Values estimated by a neural network for known or invented materials (not calculations).

ML-r²SCAN run on Y3TaTiAl3Si6Ni4 (space group C2/c, #15) finished: bulk modulus = 137 GPa
ML-r²SCAN run on Ca4MgPb3(100) surface (space group Pmmn, #59) finished: surface energy = 0.63 J/m2
ML-r²SCAN run on Ru7Nb3O20(001) surface (space group Pmmn, #59) finished: surface energy = 1.32 J/m2
ML-r²SCAN run on La2NiSi2 (space group P1, #1) finished: plasma frequency = 1.58 eV
ML-r²SCAN run on Na3Tl4B16Mo2Pt2(20-23) surface (space group P-6m2, #187) finished: surface energy = 1.24 J/m2
ML-HSE run on Rb2BaNb2O7 (space group Fmm2, #42) finished: electronic permittivity = 3.87
ML-r²SCAN run on SmTm7Si20Pd12 (space group Ibam, #72) finished: phonon-limited resistivity at 300 K = 58 μΩ cm
ML-r²SCAN run on LaGa2 (space group Fd-3m, #227), one lanthanum and one gallium atom with their lattice sites swapped, charge: 0 finished: energy to exchange two nearby atoms = 2.94 eV
ML-GGA-PBEsol run on BaAcMnS4 (space group Cmcm) finished: predicted band gap = 0.00 eV
ML-r2SCAN with HSE06's shift run on amorphous Te0.53In0.4Sb0.07 (remark: a learned potential made the glass; this method failed a lab check) finished: predicted Tauc gap = 0.74 eV
ML-HSE run on PtSi3As2 (space group P1, #1), C incorporated on the As sublattice (CAs) (remark: further charges may be stable) finished: transition level above valence band (0/-1) = 0.00 eV
ML-r²SCAN run on Ta19C20 (space group I4/m), neutral C vacancy, C-rich finished: defect formation energy = 0.14 eV
ML-r²SCAN run on Ca2Nb14SiAg7Rh22(31-1) surface (space group C2/m, #12) finished: work function = 4.18 eV
ML-r2SCAN+rVV10 run on amorphous S0.41Te0.36Si0.23 (remark: a learned potential made the glass) finished: density = 3.41 g/cm³
ML-r²SCAN run on Sr2Ca2Nb3N2O8(010) surface (space group Ima2, #46), from the bulk band edges finished: ionization energy = 3.25 eV
ML-r²SCAN run on KAlGe2O6 (space group C2/c, #15) finished: energy of formation = -2.25 eV/atom
ML-r2SCAN with HSE06 band edges run on LiSn(PO4)(OH) (space group P-1), Li vacancy, in the growth that favours it most (remark: further charges may be stable) finished: formation energy with Fermi level in mid gap = 0.51 eV
an ML model of a learned potential run on amorphous As96Mg4 oxide finished: density = 3.51 g/cm³
ML-r²SCAN run on amorphous SiO2/HfO2 with an oxide layer of Th, at 10.9×10¹⁴ cations/cm² (remark: a learned potential made the glass; this method failed a lab check; the HfO2 is largely crystalline) finished: threshold shift = -0.413 V
ML-r²SCAN run on Ti2AgZn3 (space group Fmmm, #69) finished: predicted band gap = 0.00 eV
ML-r2SCAN+rVV10 run on BaSrTa4O8 (space group Pbcm, #57) finished: bulk modulus = 180 GPa
ML-r2SCAN with hybrid band edges run on amorphous Dy0.8Si0.2O1.6 on Si (remark: a learned potential made the glass; this method failed a lab check; 4f levels left out) finished: electron barrier = 1.90 eV
ML-r2SCAN+rVV10 run on Y3AlO (space group P1, #1) finished: plasma frequency = 1.57 eV
ML-r²SCAN run on Sr3In2SiP4O18 (space group P-1, #2) finished: static permittivity = 9.5